crystal & space group & system & theory & remark & result \\
\hline
trigonal Ru3 Sb1 Ti2 & P-3m1 & - & ML-r2SCAN & - & enthalpy of formation -0.60 eV per atom \\
trigonal Ga1 Ge16 Hf15 Sb4 Ta2 & P3m1 & - & ML-r2SCAN & - & K$_{0}$ 123 GPa \\
monoclinic Hf1 In1 P1 Se6 & C2/m & - & ML-r2SCAN & - & K$_{0}$ 18.7 GPa \\
tetragonal Br4 K10 O3 & I4/mmm & - & ML-HSE06 & - & predicted energy band gap 2.14 eV \\
bismuth scandate–silver tantalate heterointerface on CaZr$_{0.75}$Ti$_{0.25}$O$_{3}$(001) & - & - & an ML model of a dielectric-dependent hybrid + spin-orbit coupling & this method failed a lab check & conduction band discontinuity ΔE$_{c}$ (positive if higher in AgTaO$_{3}$) -0.44 eV \\
rhombohedral Sr$_{3}$P$_{2}$O$_{8}$ (01-12)/hexagonal molybdenum ditelluride (0001) heterostructure & - & - & ML-r2SCAN+rVV10 with HSE06 band edges & - & valence band discontinuity ΔE$_{v}$ (positive if higher in Sr$_{3}$P$_{2}$O$_{8}$) -2.25 eV \\
rhombohedral Al1 As1 Ge1 & R3m & Ge vacancy hopping, ion charge: 2, path: the easiest & ML-r2SCAN on a learned potential's paths & - & migration energy ΔE$_{m}$ 1.24 eV \\
cubic O6 Sr2 Ta1 W1 & Fm-3m & - & ML-r2SCAN+U & - & ε$_{s}$ 23.3 \\
amorphous germanium-arsenic-sulfur (11 at.% Ge, 21 at.% As and 68 at.% S) & - & - & ML-HSE06 & a learned potential made the glass & predicted electronic gap not counting tail states 2.97 eV \\
Ba2ZnN2 & I4/mmm & Dy on Ba's site & ML-DD-RSH-CAM & further charges may be stable; 4f levels left out & (+1/0) donor level above the valence band 1.66 eV \\
β-Ga$_{0.5}$Al$_{1.5}$O$_{3}$–β-Al$_{0.5}$In$_{0.25}$Ga$_{1.25}$O$_{3}$ heterointerface on β-Al$_{0.5}$In$_{0.25}$Ga$_{1.25}$O$_{3}$(−201) & - & - & an ML model of a dielectric-dependent hybrid + spin-orbit coupling & this method failed a lab check & conduction band discontinuity ΔE$_{c}$ (positive if higher in β-Al$_{0.5}$In$_{0.25}$Ga$_{1.25}$O$_{3}$) -0.88 eV \\
HgBe3Se4 & R3m & - & ML-r2SCAN & without LO-TO splitting & maximum zone-center phonon frequency (no LO-TO splitting) 560 cm⁻¹ \\
amorphous gold-arsenic-selenium (12 at.% Au, 5 at.% As and 83 at.% Se) & - & - & ML-r2SCAN+rVV10 & a learned potential made the glass & formation energy per atom (E$_{form}$) 0.03 eV per atom \\
tetragonal tin monoxide (001)/tetragonal tribarium silicate (001) & - & - & ML-r2SCAN+rVV10 & this method failed a lab check & work of separation (WoS) 0.47 J/m² \\
Y & P63/mmc & dilute Sn solute & ML-r2SCAN & - & ΔH$_{sol}$ (elemental solute reference) -1.70 eV \\
Co2SnGe & I4/mcm & - & ML-HSE06 & - & predicted energy band gap 0.00 eV \\